Neural-network predictions for real and hypothetical materials (not simulated directly).

CaCo(SeO3)2 (space group C2/c) by ML-r²SCAN+U → predicted energy band gap 3.41 eV
Cd2PdF6 (space group P-31m) by ML-DFT-r2SCAN → predicted energy band gap 2.27 eV
BaV2In2 (space group I4/mmm) by ML-DFT-r2SCAN → predicted energy band gap 0.00 eV
KBi(SeO4)2 (space group R-3) by ML-DFT-r2SCAN → predicted energy band gap 3.85 eV
Sr3CaRh (space group C222_1) by ML-r²SCAN+rVV10 → predicted energy band gap 0.00 eV
Ba10FeZr3 (space group P6_3/mmc) by ML-DFT-r2SCAN → predicted energy band gap 0.00 eV
BaEr4Si5O17 (space group P2_1/m) by ML-DFT-r2SCAN (remark: 4f levels left out) → predicted energy band gap 5.56 eV
PdPt4Te8 (space group P6_3/mmc) by ML-DFT-r2SCAN → predicted energy band gap 0.00 eV
Ra3As2 (space group P-3m1) by ML-r²SCAN+rVV10 → predicted energy band gap 0.58 eV
NH4Fe(SO4)2·2H2O (space group P1) by ML-r²SCAN+U → predicted energy band gap 2.75 eV
Li2PuCuMo2O12 (space group P-1) by ML-r²SCAN+U → predicted energy band gap 1.32 eV
Y7HoSb16Rh4 (space group P-31m) by ML-DFT-r2SCAN (remark: 4f levels left out) → predicted energy band gap 0.00 eV
Sr2ErBiO6 (space group P2_1/c) by ML-r²SCAN+U (remark: 4f levels left out) → predicted energy band gap 2.76 eV
YOZn (space group P-62m) by ML-DFT-r2SCAN → predicted energy band gap 0.00 eV
HfHgB (space group P-3m1) by ML-DFT-r2SCAN → predicted energy band gap 0.00 eV
SrCa5 (space group Pmmn) by ML-DFT-r2SCAN → predicted energy band gap 0.00 eV